Crystal & Symmetry & Method & Result \\
\hline
SrAt2 & P-3m1 & ML-r2SCAN+rVV10 & energy of zero-point lattice vibrations 13.4 meV/atom \\
tetragonal In5CuZr & No. 123 & ML-r2SCAN & elastic constant C66 23.4 GPa \\
hexagonal Bi2MnY6 & No. 189 & ML-r2SCAN+rVV10 & Poisson's ratio 0.238 \\
rhombohedral Y4CdAs4Se & No. 160 & ML-r2SCAN+rVV10 & isochoric specific heat capacity (298 K) 0.281 J/(g K) \\
orthorhombic Pd3Fe5 & No. 25 & ML-r2SCAN & cohesion energy 4.49 eV atom⁻¹ \\
Ge/In0.25Ga0.75As0.125P0.875 heterojunction grown on In0.25Ga0.75As(110) & - & ML-HSE06 with spin–orbit coupling & estimated energy gap of the second layer 1.43 eV \\
rhombohedral Ca3SiO5 & No. 160 & ML-r2SCAN & estimated direct-gap volume deformation potential aV -1.59 eV \\
monoclinic Ca4V3Si6MoO24 & No. 6 & ML-r2SCAN+U & energy of zero-point lattice vibrations 84 meV/atom \\